| compound | method | specific interface energy γ$_i$ [J/m²] |
|---|---|---|
| MgIr$_2$/Si(110) contact, with Cl segregated at the interface | ML-r²SCAN | -0.68 |
| YGa$_2$/InAlP$_2$(110) contact | ML-r²SCAN | 0.11 |
| AuCu$_3$/3C-SiC(100) contact | ML-r²SCAN | 1.51 |
| Rh/β-Ga$_2$O$_3$(100) contact | ML-r²SCAN | 2.51 |
| TiNi2Ga on GaN(10-10) | ML-r²SCAN | 1.01 |
| PdGe/AlN(0001) contact | ML-r²SCAN | 2.02 |
| YCu$_5$/AlP(110) contact | ML-r²SCAN | 0.46 |
| TiZn$_2$/6H-SiC(000$\bar{1}$) contact | ML-r²SCAN | 1.18 |
| ZrMo$_2$/3C-SiC(100) contact | ML-r²SCAN | 1.59 |
| CuGa2 on Ge(110) | ML-r²SCAN | 0.68 |
| Pt$_2$Si/GaP(110) contact | ML-r²SCAN | 0.84 |
| Na/O-terminated diamond(111) contact | ML-r²SCAN | -2.99 |
| CuAl2 on AlGaN2(0001) | ML-r²SCAN | -0.13 |
| NiSi on AlGaSb2(110) | ML-r²SCAN | 1.00 |
| TiNi/In$_2$AsP(110) contact | ML-r²SCAN | -0.10 |
| Fe$_3$Si/Si(110) contact, with Se segregated at the interface | ML-r²SCAN | 1.79 |
| Eu/AlGaN$_2$(10$\bar{1}$0) contact | ML-r²SCAN | -0.15 |
| YGe/ZnS(110) contact | ML-r²SCAN | -1.34 |
| LaSe/Ga$_2$AsP(001) contact | ML-r²SCAN | 0.38 |
| ZrGe/Ga$_2$AsSb(001) contact | ML-r²SCAN | 0.55 |
| ScIn$_3$/AlP(001) contact | ML-r²SCAN | 0.51 |
| YAg/ZnTe(110) contact | ML-r²SCAN | -1.03 |
| Yb/AlN(000$\bar{1}$) contact | ML-r²SCAN | 1.32 |
| PdTe/O-terminated diamond(111) contact | ML-r²SCAN | -1.45 |
| Mg$_2$Au/O-terminated diamond(111) contact | ML-r²SCAN | -5.05 |
| Au$_3$In/CdS(0001) contact | ML-r²SCAN | 0.28 |
| Au3In on Ge(001) | ML-r²SCAN | 0.46 |
| MoNi4 on β-Ga2O3(-201) | ML-r²SCAN | 2.12 |
| V2H on AlSb(001) | ML-r²SCAN | 1.01 |
| TiRu/AlAs(001) contact | ML-r²SCAN | 1.34 |
| Co/Si(100) contact, with Be segregated at the interface | ML-r²SCAN | 0.69 |
| Y$_3$Si$_5$/AlSb(110) contact | ML-r²SCAN | 0.24 |